Crystal  Theory  n-SBH [eV]
Zr-terminated CaZrO₃(010) covered by TiN(001)  ML-r2SCAN+rVV10 with HSE06 band edges  1.41
Sr-terminated SrZrO₃(010) covered by Cr(110)  ML-r2SCAN+rVV10 with HSE06 band edges  1.29
Pb(111) on ThO2(111) (fluorite structure)  ML-r2SCAN+rVV10 with HSE06 band edges  2.51
MgGa₂O₄(001) covered by Hf(0001)  ML-r2SCAN+rVV10 with HSE06 band edges  0.65